According to ML-r²SCAN+rVV10, Pnma TiB(001) on I23 Bi12SiO20(100) (remark: this method failed a lab check) has a work of separation (WoS) of 3.66 J/m^2.

According to ML-r²SCAN+rVV10 with HSE06 band edges, Mo(110) bonded to molybdite-structured MoO3(100) has an n-SBH of 0.34 eV.

At the ML-DFT (r2SCAN) level, SrBe3Ge2O8 in Pnma, No. 62 shows an ε_elec from r2SCAN of 3.00.

At the ML-DFT (r2SCAN) level, a neutral barium vacancy in Ba6PdSb2 in P-62m, No. 189 (barium-rich environment) shows an energy of formation of 0.96 eV.

According to ML-hybrid DFT (HSE06), Ba2AlNbO6 (barium aluminum niobate) in P-3m1, No. 164 has an estimated band gap of 4.25 eV.

At the ML-r²SCAN+rVV10 level, a neutral selenium vacancy in ordered Hg0.5Zn0.5Se in P-4m2, No. 115 (selenium-rich environment) shows an energy of formation of 1.77 eV.

According to ML-hybrid DFT (HSE06), RhNb3Se8S2 in Pm, No. 6 has an estimated band gap of 0.00 eV.

At the ML-r²SCAN with HSE06 band edges level, TiPt8/AlGaN2(000-1) (remark: this method failed a lab check) shows an n-SBH of 1.89 eV.

According to ML-r²SCAN+rVV10, R-3m Al4C3(0001) on P-3m1 Ge2As2Te5(0001), fit 2 (remark: this method failed a lab check) has a work of separation (WoS) of 0.43 J/m^2.

According to ML-r²SCAN and r²SCAN+rVV10, Y4Tl2Cu2GeSe10 in Ibam, No. 72 has an optical dielectric constant of 9.1.

According to ML-r²SCAN with HSE06 band edges, Mg on In's site in InGa3P4 in P-43m (remark: further charges may be stable) has an acceptor ionization energy (0/-) of 0.06 eV.

According to ML-r²SCAN+rVV10, Sc4GeAsTe2 in P2/m, No. 10 has a G of 51 GPa.

According to ML-r²SCAN+rVV10, non-crystalline (SnO2)0.42(SiO2)0.4(TeO2)0.18 (remark: a learned potential made the glass) has an E of 72 GPa.

According to ML-r²SCAN+rVV10, amorphous Ta71Si18Y11 oxide (remark: a learned potential made the glass) has an E_form of -3.09 eV per atom.

According to ML-DFT (r2SCAN), the (211) face of Li2CoB2 in P4/mbm, No. 127 has a WF of 3.15 eV.

According to ML-r²SCAN+rVV10, Y(0001) bonded to MnP-structured NiGe(111) (remark: this method failed a lab check) has an interfacial cleavage energy of 3.32 J/m^2.

At the ML-HSE06 with spin-orbit coupling level, Au3TiTe4 in P-43m, No. 215 shows an estimated band gap of 0.00 eV.

At the ML-hybrid DFT (HSE06) level, Rb2NaGaP2 in C2/m, No. 12 shows an estimated band gap of 1.83 eV.

According to ML-DFT (r2SCAN), KVO(SO4)2 in P212121, No. 19 has a bulk elastic modulus of 25.4 GPa.

According to ML-r²SCAN+rVV10, non-crystalline C94H6 (at.%, 2.608 g/cc) (remark: a learned potential made the glass) has an E of 427 GPa.

According to ML-DFT (r2SCAN), Li3Ni5O10 in P1 has an effective mass of electrons of 3.7 m_0.

At the ML-DFT (r2SCAN) level, Pd2Ge on 4H-SiC(0001) shows an interface energy of 1.59 J/m^2.

At the ML-DFT (r2SCAN) level, YAu4Bi in F-43m, No. 216 shows a formation energy per atom of -0.41 eV per atom.

According to ML-hybrid DFT (HSE06), BaMg2As2 in P-3m1 has an estimated band gap of 1.66 eV.

At the ML-r²SCAN with HSE06 band edges level, a magnesium-on-aluminum substitution in kappa-alumina (remark: further charges may be stable) shows an acceptor ionization energy (0/-) of 1.81 eV.

At the ML-DFT (r2SCAN) level, CrIrPd2 in P4/mmm, No. 123 shows a formation energy per atom of -0.07 eV per atom.

According to ML-r²SCAN+rVV10 with HSE06 band edges, Sr3As4(010) on a NaCl(100) substrate has a valence band offset Ev(Sr3As4) − Ev(NaCl) of 4.22 eV.

According to ML-r²SCAN with HSE06's shift, non-crystalline (SiO2)0.628(Al2O3)0.147(B2O3)0.135(TeO2)0.09 (remark: a learned potential made the glass; this method failed a lab check) has an estimated Tauc bandgap Eg of 5.34 eV.

According to ML-r²SCAN+rVV10 with HSE06 band edges, Im-3m Nb(100) on P-43m Cu3TaS4(100) (remark: this method failed a lab check) has an n-SBH of 1.16 eV.

At the ML-HSE06 with spin–orbit coupling level, the junction between Si1−xGex (x = 0.9375) and Ge (substrate: Ge(001)) (remark: this method failed a lab check) shows a conduction band offset Ec(Ge) − Ec(Si0.0625Ge0.9375) of 0.00 eV.

According to ML-r²SCAN with HSE06 band edges, IrGe/β-Ga2O3(100) (remark: this method failed a lab check) has an n-SBH of 0.59 eV.

According to ML-DFT (r2SCAN), NiPt31S32 in Immm, No. 71 has an estimated band gap of 0.34 eV.